formula & symmetry & functional & remark & result \\
\hline
GaCrV2O6 & R3 & ML-r2SCAN+U & - & shear elastic modulus 88 GPa \\
Co(0001) in contact with orthorhombic perovskite-structured LaScO$_{3}$(100) & - & ML-r2SCAN+rVV10 & this method failed a lab check & ideal work of separation (W$_{sep}$) 1.52 J/m² \\
BaNiS$_{2}$O$_{8}$ & R-3 & ML-r2SCAN+U and HSE06 & - & electronic dielectric constant 2.82 \\
cubic TiN(100)/orthorhombic SrBi$_{2}$Ta$_{2}$O$_{9}$(100) & - & ML-r2SCAN+rVV10 & this method failed a lab check & separation work 1.77 J/m² \\
Th$_{3}$As$_{5}$S & Pmmn & ML-r2SCAN meta-GGA & - & room-temperature resistivity 30.6 micro-ohm cm \\
AuGa in contact with AlSb(001) & - & ML-r2SCAN meta-GGA & - & interface energy per unit area 0.45 J/m² \\
Ni$_{2}$Cu$_{3}$Co$_{2}$Ti$_{2}$Y$_{6}$ & Pc & ML-r2SCAN meta-GGA & - & room-temperature resistivity 112 micro-ohm cm \\
Re$_{5}$W$_{3}$Zr$_{4}$ & Pm & ML-r2SCAN meta-GGA & - & shear elastic modulus 76 GPa \\
ZnBeTe$_{2}$ & I-42d & ML-GW (G₀W₀@r2SCAN) & - & predicted bandgap energy 3.19 eV \\
Au$_{2}$BaO$_{4}$ & I4$_{1}$/a & ML-r2SCAN meta-GGA & - & static relative permittivity 9.9 \\
UY$_{2}$Li$_{3}$Se$_{6}$ & C2/m & ML-r2SCAN meta-GGA & - & bulk modulus B 44.0 GPa \\
amorphous hafnium silicon oxynitride (Si/(Hf+Si) = 0.37, N/(N+O) = 0.32) & - & ML-r2SCAN with HSE06's shift & a learned potential made the glass; this method failed a lab check & predicted optical band gap E$_{g}$ from the Tauc plot 4.03 eV \\
(Ce,Tm)O$_{x}$-inserted amorphous SiO$_{2}$/HfO$_{2}$ (inserted cations: 50% Ce, 50% Tm) & - & ML-r2SCAN meta-GGA & a learned potential made the glass; this method failed a lab check; the HfO2 is largely crystalline & threshold voltage shift -0.381 V \\
GaMgO$_{2}$ & R-3m & ML-r2SCAN+rVV10 & - & predicted bandgap energy 0.00 eV \\
MgTi/a-Al$_{2}$O$_{3}$, interfacial oxygen 4.5 nm⁻² & - & ML-r2SCAN meta-GGA & a learned potential made the glass; this method failed a lab check & effective work function 3.38 eV \\
Ga$_{7}$BO$_{12}$ & P-1 & ML-HSE06 hybrid DFT & - & predicted bandgap energy 4.50 eV \\